Read every value below as a machine-learned estimate of what the stated method would give, not as a calculation or measurement. Some random noise has been added.

Question: For CuZn(110) in contact with A-type sesquioxide-type La2O3(0001) across an interface containing Cl at a dose of 5.3e14 cm^-2 (remark: not checked against measurements), what is the relaxed work of adhesion in ML-r2SCAN? Answer: about 0.6 J/m2.
In this work, the separation energy per unit area (after relaxation, impurity kept on the side that minimizes the energy) for a layer of Au(001) on a substrate of rock salt-type VC(001) with 2.1 atoms of B per square nanometre sandwiched between them (remark: not checked against measurements) at the ML-r2SCAN level is 1.1 J/m2.
Q: What is the ML-r2SCAN+rVV10 work of separation (relaxed, with the impurity staying on whichever surface gives the lower energy) for CuPd(110)/rock salt-type VN(001) with Ti impurities at 2.7e14 cm⁻² between film and substrate (remark: this method has passed no lab check, and failed one on pairs that react)? A: 1.8 J/m².
Estimated relaxed work of separation (impurity left on the energetically preferred surface) for Nb(110) bonded to LiF(110) (rock salt structure) with O impurities at 4.5e14 cm⁻² in between (remark: not checked against measurements) (ML-r2SCAN): 0.8 J/m².
